None of the values below was calculated or measured; each is a machine-learned estimate of what the named method would yield. Some random noise has been added.

Applied to the Re(0001)/MoO2(-101) (tugarinovite structure) interface after the addition of 3.7e14 atoms/cm² of B (remark: this method has passed no lab check, and failed one on pairs that react), ML-predicted r2SCAN+rVV10 gives the relaxed work of adhesion as 2.30 J/m2.
With ML-predicted r2SCAN, the film-substrate work of separation (including relaxation, with the impurity remaining on the surface where it is more stable) for TiN(001) on rock salt-type NaCl(001) with S at a dose of 1.2e15 cm^-2 between them (remark: not checked against measurements) is about 0.0 J/m2.
Within ML-predicted r2SCAN+rVV10, the relaxed separation work for Cu(111) on Pd2Si(0001) (Fe2P structure) with 0.50 ML of O trapped beneath the film (remark: this method has passed no lab check, and failed one on pairs that react) comes to 1.93 J/m².
In the ML-predicted r2SCAN+rVV10 description of the Zr(0001)/Ti-ended TiB2(0001) (aluminium diboride structure) junction incorporating 6.8 atoms of Cr per square nanometre (remark: this method has passed no lab check, and failed one on pairs that react), the relaxed work of separation (cost per unit area of detaching the film, with the impurity on the more favourable face) is about 4.4 J/m2.
The ML-predicted r2SCAN prediction for the relaxed separation work of TiAl(101)/Al-ended Ti2AlN(0001) (211 MAX structure) with Zr at a dose of 1.2e15 cm^-2 between film and substrate (remark: not checked against measurements) is about 3.0 J/m2.
ML-predicted r2SCAN predicts the relaxed interfacial work of separation for the RuAl(110)/rhenium diboride-type ReB2(11-20) boundary decorated with 1.2e15 atoms/cm² of O (remark: not checked against measurements) to be 1.8 J/m2.
In ML-predicted r2SCAN, the work of adhesion (energy per area to part the interface into relaxed surfaces, leaving the impurity where the energy is lower) associated with the interface between RuAl(110) and Y-ended YB2(11-21) (aluminium diboride structure) containing a sheet density of 2.8e14 S atoms per cm² (remark: not checked against measurements) is about 1.3 J/m2.
